# Estimates from a network trained on simulations for real and hypothetical materials

trigonal LuAlSbO$_6$ (space group P-31c) by ML-r²SCAN => elastic constant (C11) 300 GPa
tetragonal Mg$_3$In$_{10}$Te$_{12}$Se$_6$ (space group I-4) by ML-r²SCAN+rVV10 => elastic constant (C11) 41 GPa
triclinic Si$_{14}$H$_{14}$Cl$_2$CuN$_2$O$_2$ (space group P-1) by ML-r²SCAN+rVV10 => elastic constant (C11) 35 GPa
rhombohedral BaAlPd$_2$ (space group R3m) by ML-r²SCAN => elastic constant (C11) 105 GPa
CuBeAsO4 (space group I-4) by ML-r²SCAN => elastic constant (C11) 178 GPa
triclinic MgNiB$_2$O$_5$ (space group P-1) by ML-r²SCAN+U => elastic constant (C11) 297 GPa
Ba6Cd2Bi8Se9I2O10 (space group C2/m) by ML-r²SCAN+rVV10 => elastic constant (C11) 87 GPa
monoclinic Na$_9$Ag$_3$Si$_4$O$_{20}$F$_2$ (space group P2/m) by ML-r²SCAN+U => elastic constant (C11) 95 GPa